Cu(001) on TiSi2(001) (C54 structure)
functional: ML-r2SCAN+rVV10
remark: this method failed a lab check
θc: 51 °

film of Ag(111) on ζ-Fe2N-structured V2C(110)
functional: ML-r2SCAN+rVV10
remark: this method failed a lab check
θc: 3 °